compound & symmetry & functional & remark & highest Γ-point phonon frequency [cm⁻¹] \\
\hline
Ca$_{3}$MoO$_{6}$ (calcium molybdenum oxide) & R$\bar{3}$ & ML-HSE06 & without LO-TO splitting & 798 \\
Ba$_{3}$GeS$_{5}$ & I4/mcm & ML-r²SCAN+rVV10 & without LO-TO splitting & 432 \\
C$_{10}$H$_{18}$N$_{8}$O$_{14}$U & P$\bar{1}$ & ML-r²SCAN+rVV10 & without LO-TO splitting & 3618 \\
K$_{2}$MnF$_{5}$·H$_{2}$O & Cmcm & ML-r²SCAN+U+rVV10 & without LO-TO splitting & 3650 \\
Sr2SmIrO6 & Fm-3m & ML-r2SCAN & without LO-TO splitting & 799 \\
NdSnN$_{2}$F & C222$_{1}$ & ML-r²SCANh & without LO-TO splitting & 748 \\
AgInNb4O4F16 & Pnn2 & ML-r²SCANh & without LO-TO splitting & 1009 \\
SbTi$_{3}$O$_{8}$ & Cm & ML-r²SCAN+U & without LO-TO splitting & 848 \\
Ba3TlS4Cl & I4/mcm & ML-r²SCAN+rVV10 & without LO-TO splitting & 346 \\
PtAuGe (platinum gold germanide) & F$\bar{4}$3m & ML-r2SCAN & without LO-TO splitting & 175 \\
VHP2O7 & P21 & ML-r²SCAN+U & without LO-TO splitting & 2466 \\
CaWO$_{4}$ (calcium tungsten oxide) & I4$_{1}$/amd & ML-HSE06 & without LO-TO splitting & 992 \\
CdTe (cadmium telluride) & P6$_{3}$mc & ML-r2SCAN & without LO-TO splitting & 148 \\
LaPdPb & P-62m & ML-r2SCAN & without LO-TO splitting & 143 \\
Lu$_{2}$Ge$_{2}$O$_{7}$ & C2/m & ML-r²SCAN+U & without LO-TO splitting & 955 \\
YPO$_{4}$·2H$_{2}$O & P2$_{1}$/c & ML-r2SCAN & without LO-TO splitting & 3677 \\
Ag$_{3}$PS$_{3}$ & R3c & ML-r2SCAN & without LO-TO splitting & 482 \\
SrLaLiSe$_{3}$ (strontium lanthanum lithium selenide) & Pnma & ML-r2SCAN & without LO-TO splitting & 341 \\
RhSb$_{3}$S$_{8}$ & R$\bar{3}$m & ML-r²SCAN+rVV10 & without LO-TO splitting & 340 \\
InBiP$_{2}$Se$_{8}$ & P4/m & ML-r²SCAN+rVV10 & without LO-TO splitting & 459 \\
SrBe$_{4}$MnO$_{7}$ (strontium beryllium manganese oxide) & P6$_{3}$mc & ML-r²SCAN+rVV10 & without LO-TO splitting & 947 \\
ZnGaCrTe3Se & P1 & ML-r²SCAN+rVV10 & without LO-TO splitting & 265 \\
Cu$_{7}$Cd$_{4}$Ge (copper cadmium germanide) & P$\bar{1}$ & ML-r2SCAN & without LO-TO splitting & 235 \\
Ag$_{4}$MnSi$_{2}$Se$_{7}$ & C2 & ML-r2SCAN & without LO-TO splitting & 444 \\
Y$_{11}$PdW$_{12}$O$_{48}$ (yttrium palladium tungsten oxide) & Pm & ML-r²SCAN+U & without LO-TO splitting & 876 \\
Re2O5(SeO4)2 & Pba2 & ML-r²SCAN+rVV10 & without LO-TO splitting & 1112 \\
Rb3Ca2PaS6 & C2/m & ML-r²SCAN+rVV10 & without LO-TO splitting & 316 \\
Mg$_{3}$ZnV$_{8}$O$_{16}$ (magnesium zinc vanadium oxide) & Pn$\bar{3}$ & ML-r²SCAN+U & without LO-TO splitting & 674 \\
bodieite (Bi$_{2}$(SO$_{4}$)(TeO$_{3}$)$_{2}$) & - & ML-r2SCAN & without LO-TO splitting & 1070 \\
BaO$_{2}$ (barium oxide) & Immm & ML-r2SCAN & without LO-TO splitting & 926 \\
Sr$_{2}$ScInS$_{5}$ (strontium scandium indium sulfide) & Cmc2$_{1}$ & ML-r²SCANh & without LO-TO splitting & 383 \\
KIn$_{3}$Lu$_{2}$Ti$_{2}$O$_{12}$ & Pn$\bar{3}$ & ML-PBE0 & without LO-TO splitting & 748 \\